Values estimated by a neural network for materials that may not exist:

[ML-HSE06 with spin–orbit coupling] interface of Al0.5625Ga0.4375As0.9375Sb0.0625 with InAs1−xPx (x = 0.5625) on GaAs(110) (remark: this method failed a lab check): ΔE_c (InAs0.4375P0.5625 relative to Al0.5625Ga0.4375As0.9375Sb0.0625) = -0.62 eV
[ML-HSE06 with spin–orbit coupling] In0.5Al0.375Ga0.125As/In0.25Al0.75As on Al0.0625Ga0.9375Sb(001) (remark: this method failed a lab check): ΔE_c (In0.25Al0.75As relative to In0.5Al0.375Ga0.125As) = 0.46 eV
[ML-HSE06 with spin–orbit coupling] interface of GaAs with In0.25Al0.75As0.75P0.25 on GaAs(001) (remark: this method failed a lab check): ΔE_c (In0.25Al0.75As0.75P0.25 relative to GaAs) = 0.14 eV
[ML-HSE06 with spin–orbit coupling] In0.5Al0.4375Ga0.0625As0.875Sb0.125/GaSb on InAs(001) (remark: this method failed a lab check): ΔE_c (GaSb relative to In0.5Al0.4375Ga0.0625As0.875Sb0.125) = 0.42 eV
[ML-HSE06 with spin–orbit coupling] interface of InxGa1−xSb (x = 0.25) with InxGa1−xP (x = 0.625) on InP(001) (remark: this method failed a lab check): ΔE_c (In0.625Ga0.375P relative to In0.25Ga0.75Sb) = -0.28 eV
[ML-HSE06 with spin–orbit coupling] In0.5625Ga0.4375As/InP on Al0.0625Ga0.9375Sb(001) (remark: this method failed a lab check): ΔE_c (InP relative to In0.5625Ga0.4375As) = 0.42 eV
[ML-HSE06 with spin–orbit coupling] interface of In0.5Ga0.5As0.9375Sb0.0625 with HgxMg1−xSe (x = 0.4375) on Hg0.625Cd0.375S(001) (remark: this method failed a lab check): ΔE_c (Hg0.4375Mg0.5625Se relative to In0.5Ga0.5As0.9375Sb0.0625) = 0.05 eV
[ML-HSE06 with spin–orbit coupling] interface of Si1−xGex (x = 0.625) with AlAs1−xPx (x = 0.5625) on Si0.75Ge0.25(001) (remark: this method failed a lab check): ΔE_c (AlAs0.4375P0.5625 relative to Si0.375Ge0.625) = -0.22 eV
[ML-HSE06 with spin–orbit coupling] interface of InxGa1−xP (x = 0.8125) with In0.9375Al0.0625As0.75P0.25 on GaAs(001) (remark: this method failed a lab check): ΔE_c (In0.9375Al0.0625As0.75P0.25 relative to In0.8125Ga0.1875P) = -0.32 eV
[ML-HSE06 with spin–orbit coupling] interface of In0.5625Al0.0625Ga0.375As with InxGa1−xAs (x = 0.25) on Ge(110) (remark: this method failed a lab check): ΔE_c (In0.25Ga0.75As relative to In0.5625Al0.0625Ga0.375As) = 0.09 eV
[ML-HSE06 with spin–orbit coupling] interface of Si1−xGex (x = 0.34375) with Ge on GaAs(001) (remark: this method failed a lab check): ΔE_c (Ge relative to Si0.65625Ge0.34375) = 0.43 eV
[ML-HSE06 with spin–orbit coupling] interface of Hg0.4375Mg0.5625S0.5Se0.5 with InP on GaAs(001) (remark: this method failed a lab check): ΔE_c (InP relative to Hg0.4375Mg0.5625S0.5Se0.5) = 0.36 eV
[ML-HSE06 with spin–orbit coupling] interface of GaAs1−xPx (x = 0.5625) with InxAl1−xAs (x = 0.625) on Ge(001) (remark: this method failed a lab check): ΔE_c (In0.625Al0.375As relative to GaAs0.4375P0.5625) = -0.25 eV
[ML-HSE06 with spin–orbit coupling] interface of Si1−xGex (x = 0.90625) with MgS on GaAs(001) (remark: this method failed a lab check): ΔE_c (MgS relative to Si0.09375Ge0.90625) = 0.49 eV
[ML-HSE06 with spin–orbit coupling] interface of InxGa1−xAs (x = 0.25) with AlAs on InP(110) (remark: this method failed a lab check): ΔE_c (AlAs relative to In0.25Ga0.75As) = 0.76 eV
[ML-HSE06 with spin–orbit coupling] interface of InxGa1−xAs (x = 0.6875) with Al0.625Ga0.375As0.5625Sb0.4375 on CdSe(110) (remark: this method failed a lab check): ΔE_c (Al0.625Ga0.375As0.5625Sb0.4375 relative to In0.6875Ga0.3125As) = 1.01 eV
[ML-HSE06 with spin–orbit coupling] interface of InxGa1−xP (x = 0.5625) with GaAs1−xPx (x = 0.0625) on GaAs(001) (remark: this method failed a lab check): ΔE_c (GaAs0.9375P0.0625 relative to In0.5625Ga0.4375P) = -0.08 eV
[ML-HSE06 with spin–orbit coupling] interface of GaAs1−xSbx (x = 0.75) with Zn0.4375Cd0.5625Se0.1875Te0.8125 on GaSb(001) (remark: this method failed a lab check): ΔE_c (Zn0.4375Cd0.5625Se0.1875Te0.8125 relative to GaAs0.25Sb0.75) = 0.35 eV
[ML-HSE06 with spin–orbit coupling] In0.4375Ga0.5625As0.5625P0.4375/AlAs0.9375P0.0625 on In0.25Al0.75P(110) (remark: this method failed a lab check): ΔE_c (AlAs0.9375P0.0625 relative to In0.4375Ga0.5625As0.5625P0.4375) = -0.05 eV
[ML-HSE06 with spin–orbit coupling] interface of Si0.0625Ge0.90625Sn0.03125 with Si1−xGex (x = 0.5) on Ge(001) (remark: this method failed a lab check): ΔE_c (Si0.5Ge0.5 relative to Si0.0625Ge0.90625Sn0.03125) = -0.34 eV
[ML-HSE06 with spin–orbit coupling] interface of In0.75Al0.1875Ga0.0625As0.75Sb0.25 with Hg0.0625Cd0.5625Mg0.375Se on AlP0.125Sb0.875(110) (remark: this method failed a lab check): ΔE_c (Hg0.0625Cd0.5625Mg0.375Se relative to In0.75Al0.1875Ga0.0625As0.75Sb0.25) = 0.18 eV
[ML-HSE06 with spin–orbit coupling] interface of In0.1875Al0.125Ga0.6875As with InxGa1−xAs (x = 0.25) on GaAs(001) (remark: this method failed a lab check): ΔE_c (In0.25Ga0.75As relative to In0.1875Al0.125Ga0.6875As) = -0.18 eV
[ML-HSE06 with spin–orbit coupling] Zn0.6875Cd0.3125Te/Zn0.4375Cd0.5625S0.3125Te0.6875 on GaSb(001) (remark: this method failed a lab check): ΔE_c (Zn0.4375Cd0.5625S0.3125Te0.6875 relative to Zn0.6875Cd0.3125Te) = -0.56 eV
[ML-HSE06 with spin–orbit coupling] interface of InxGa1−xAs (x = 0.375) with GaAs1−xSbx (x = 0.3125) on AlAs0.75Sb0.25(001) (remark: this method failed a lab check): ΔE_c (GaAs0.6875Sb0.3125 relative to In0.375Ga0.625As) = 0.34 eV